Si2ON2 (Cmc21), Al on Si's site; ML-r2SCAN, against HSE06's band edges; defect's deepest level, from the nearer band edge: 1.3 eV
ordered CdTe0.5Se0.5 (#115), substitutional As impurity at the Se site; ML-r2SCAN+rVV10, against HSE06's band edges; defect's deepest level, from the nearer band edge: 0.42 eV
Ba2 Ca1 O3 (#164), Ag at an interstitial site; ML-r2SCAN, against HSE06's band edges; defect's deepest level, from the nearer band edge: 0.7 eV
ordered Cd0.5Zn0.5Te0.25Se0.75 (#5), substitutional Sb impurity at the Se site; ML-r2SCAN+rVV10, against HSE06's band edges; defect's deepest level, from the nearer band edge: 0.8 eV
CrVO4-type AlPO4, B at an interstitial site; ML-r2SCAN, against HSE06's band edges; defect's deepest level, from the nearer band edge: 3.5 eV
ordered ScIrSe0.75S2.25 (#2), S self-interstitial; ML-r2SCAN+rVV10, against HSE06's band edges; defect's deepest level, from the nearer band edge: 0.5 eV
F1 O1 Y1 (#129), substitutional N impurity at the O site; ML-r2SCAN, against HSE06's band edges; defect's deepest level, from the nearer band edge: 2.5 eV
LiSc(IO3)4 (P-1), Na on Li's site; ML-r2SCAN, against HSE06's band edges; defect's deepest level, from the nearer band edge: 1.1 eV